Estimates, from a fitted model

# ML-estimated fundamental gap [eV]; ML-estimated modulus of compression [gigapascals]; ML-estimated melting point [K]
ZnAg0.3Na0.7PS4 2.86 31 920
Sn2SbS1.95Se0.05I3 1.60 20 674
YbY3CuSe7 1.26 64 1577
Ge0.1Ba0.9Se0.9S0.1 2.54 41 1658
Al0.6Fe0.4O [P63/mmc] 2.26 180 1939
Rb4CeI7 2.84 12 855
Al0.17Ga0.83P 2.31 90 1687
Li0.95Zn0.05Ge1.93Ga0.07N3 3.77 140 1596
Ag3NbS4 2.44 26 1146
SnH5CI2.93Br0.07N2 1.54 10 530
Cs2K0.4Rb0.6CuF6 3.02 33 915
B0.4Al1.6O3 7.76 170 1863
Ba2K4Zr2Se10W 1.60 28 1386
Ba8Ga2IrO14 0.92 90 1664
As2H18C6BrN [P21/c] 4.54 9 347
Sn0.95Sb0.05O2 3.91 210 2010
BaLaGaS4 3.28 44 1596
Ba9Ca6Zn6Si6Sb22 0.54 39 1305
Mg0.96Eu0.04ScGaS4 2.81 68 1464
Ce2CaYb2Al2O10 3.47 160 2289
Cu1.8S0.75Se0.25 1.85 80 1266
K3ErTe3 2.19 18 1163
Sr2ErSbO6 4.09 150 2457
HY(CN2)2 4.35 78 1198
Sr0.67Hg0.33Te 1.50 34 1258
Tl0.08Cu0.92SbS2 1.38 45 818
GdBiSe2S 0.54 51 1365
Sr3H12N4O3 4.61 30 728
In1.3Ag0.7Se2.3 1.17 36 1147
Ca2Bi1.88Co0.12O5 2.55 55 1423
Cu0.16Tl1.84SnAs2S6 1.57 25 727
CsYMo0.6Te2.4O8 [R-3, #148] 3.14 40 1171